{"compound": "orthorhombic Ni16V16Ta8Zr7Y", "space_group": "Cmmm", "method": "ML-r2SCAN meta-GGA", "cohesive energy per atom with spin-orbit coupling (SOC) [eV/atom]": 5.5}
{"compound": "orthorhombic Mn3MgTe4", "space_group": "Cmmm", "method": "ML-r2SCAN+rVV10", "cohesive energy per atom with spin-orbit coupling (SOC) [eV/atom]": 3.2}
{"compound": "trigonal Zn2Pt4Ga2Sr3", "space_group": "P-3m1", "method": "ML-r2SCAN+rVV10", "cohesive energy per atom with spin-orbit coupling (SOC) [eV/atom]": 4.1}
{"compound": "hexagonal Cu6YLa2", "space_group": "P6/mmm", "method": "ML-r2SCAN meta-GGA", "cohesive energy per atom with spin-orbit coupling (SOC) [eV/atom]": 4.1}
{"compound": "Ti2IrCr", "space_group": "Pmmm", "method": "ML-r2SCAN meta-GGA", "cohesive energy per atom with spin-orbit coupling (SOC) [eV/atom]": 5.4}
{"compound": "tetragonal Ga4SiAs2Se", "space_group": "I-42m", "method": "ML-r2SCAN+rVV10", "cohesive energy per atom with spin-orbit coupling (SOC) [eV/atom]": 3.6}
{"compound": "trigonal ReWTeO6", "space_group": "P-31c", "method": "ML-r2SCAN meta-GGA", "cohesive energy per atom with spin-orbit coupling (SOC) [eV/atom]": 5.4}
{"compound": "Y2SnSe5", "space_group": "Pbam", "method": "ML-r2SCAN+rVV10", "cohesive energy per atom with spin-orbit coupling (SOC) [eV/atom]": 4.7}
{"compound": "beta-Mn-type Al2Mo3C", "method": "ML-r2SCAN meta-GGA", "cohesive energy per atom with spin-orbit coupling (SOC) [eV/atom]": 5.5}
{"compound": "cubic RhEu2H6", "space_group": "Fm-3m", "method": "ML-r2SCAN meta-GGA", "cohesive energy per atom with spin-orbit coupling (SOC) [eV/atom]": 3.4}
{"compound": "orthorhombic Au8Zr3Mg9Sr4Ba", "space_group": "Pnma", "method": "ML-r2SCAN meta-GGA", "cohesive energy per atom with spin-orbit coupling (SOC) [eV/atom]": 3.3}
{"compound": "rhombohedral Au2Pt7Ba3", "space_group": "R-3m", "method": "ML-r2SCAN meta-GGA", "cohesive energy per atom with spin-orbit coupling (SOC) [eV/atom]": 4.8}
{"compound": "tetragonal InSc5Te4", "space_group": "I4/m", "method": "ML-r2SCAN+rVV10", "cohesive energy per atom with spin-orbit coupling (SOC) [eV/atom]": 4.4}
{"compound": "Th4PdSn", "space_group": "C2/c", "method": "ML-r2SCAN meta-GGA", "cohesive energy per atom with spin-orbit coupling (SOC) [eV/atom]": 5.3}
{"compound": "monoclinic Pd5LiSe12", "space_group": "C2/m", "method": "ML-r2SCAN+rVV10", "cohesive energy per atom with spin-orbit coupling (SOC) [eV/atom]": 3.4}
{"compound": "tetragonal GaPt2YSi", "space_group": "P4/nmm", "method": "ML-r2SCAN meta-GGA", "cohesive energy per atom with spin-orbit coupling (SOC) [eV/atom]": 5.5}
{"compound": "cubic InCdPtPd", "space_group": "F-43m", "method": "ML-r2SCAN meta-GGA", "cohesive energy per atom with spin-orbit coupling (SOC) [eV/atom]": 3.6}
{"compound": "La6Cu5Au5", "space_group": "I4mm", "method": "ML-r2SCAN meta-GGA", "cohesive energy per atom with spin-orbit coupling (SOC) [eV/atom]": 4.3}
{"compound": "trigonal Ir2Cu3CoSc2", "space_group": "P3m1", "method": "ML-r2SCAN meta-GGA", "cohesive energy per atom with spin-orbit coupling (SOC) [eV/atom]": 5.0}
{"compound": "La5Ag4Ru", "space_group": "P4/mmm", "method": "ML-r2SCAN meta-GGA", "cohesive energy per atom with spin-orbit coupling (SOC) [eV/atom]": 4.0}
{"compound": "CrPd3Cu2", "space_group": "P4/mmm", "method": "ML-r2SCAN meta-GGA", "cohesive energy per atom with spin-orbit coupling (SOC) [eV/atom]": 4.1}
{"compound": "tetragonal AlPt4La2Sb3", "space_group": "P-4m2", "method": "ML-r2SCAN meta-GGA", "cohesive energy per atom with spin-orbit coupling (SOC) [eV/atom]": 5.0}
{"compound": "trigonal Rh8Cr3Mn3Sr", "space_group": "P-3c1", "method": "ML-r2SCAN meta-GGA", "cohesive energy per atom with spin-orbit coupling (SOC) [eV/atom]": 4.5}
{"compound": "tetragonal Ga4AuPt3Ca2", "space_group": "P-4m2", "method": "ML-r2SCAN meta-GGA", "cohesive energy per atom with spin-orbit coupling (SOC) [eV/atom]": 4.3}